Properties predicted by machine learning (not simulated directly).

Within ML-DFT (r2SCAN), cubic MnCoRuZn (space group F-43m) is found to have an estimated band gap of 0.00 eV.
Within ML-DFT (r2SCAN), tetragonal Sr4ZrN4 (space group I422) is found to have an estimated band gap of 1.45 eV.
monoclinic IrZn (space group P21/c) was studied in ML-MS2, where its estimated band gap equals 0.00 eV.
monoclinic Ga2WN4 (space group Cc) was studied in ML-rev-vdW-DF2, where its estimated band gap equals 1.91 eV.
tetragonal Li2TiSnS4 (space group I-4) was studied in ML-TASK, where its estimated band gap equals 1.62 eV.
tetragonal Mg2Cr4CoNi2 (space group I4/m) was studied in ML-DFT (r2SCAN), where its estimated band gap equals 0.00 eV.
rhombohedral CsRbAl2Cl8 (space group R-3) was studied in ML-r²SCAN+rVV10, where its estimated band gap equals 6.26 eV.
Al2B2Au2S2O13 (space group P-1) was studied in ML-r²SCAN+rVV10, where its estimated band gap equals 2.48 eV.
Within ML-DFT (r2SCAN), monoclinic YPt2Zn2 (space group P21/m) is found to have an estimated band gap of 0.00 eV.
rhombohedral Mn2GaTaO6 (space group R3) was studied in ML-r²SCAN+U, where its estimated band gap equals 3.21 eV.
triclinic C21H28As2O6 (space group P1) was studied in ML-r²SCAN+rVV10, where its estimated band gap equals 3.99 eV.
triclinic ZnFeSn2Ru4 (space group P-1) was studied in ML-DFT (r2SCAN), where its estimated band gap equals 0.00 eV.